At the ML-r2SCAN level, YNi₆In₁₂ (space group R3̄m, #166) shows a free-carrier plasma frequency of 3.53 eV. According to ML-r2SCAN, Mg₇TiGe₇Pt₄₅ (space group Amm2, #38) has a free-carrier plasma frequency of 2.95 eV. According to ML-r2SCAN, Sc2ZnNi2Ag7 (space group Pmm2) has a free-carrier plasma frequency of 4.22 eV. According to ML-r2SCAN, LaMg2GeGa (space group I4mm) has a free-carrier plasma frequency of 3.77 eV. According to ML-r2SCAN, HfNbP (space group I4/mmm, #139) has a free-carrier plasma frequency of 4.33 eV. According to ML-r2SCAN, YZn3Hf2N6 (space group P-6m2) has a free-carrier plasma frequency of 2.28 eV. According to ML-r2SCAN, La₃RhAu₂ (space group Cmmm, #65) has a free-carrier plasma frequency of 4.23 eV. At the ML-r2SCAN level, Sc₂Rh₃Sn (space group P3̄m1, #164) shows a free-carrier plasma frequency of 3.28 eV.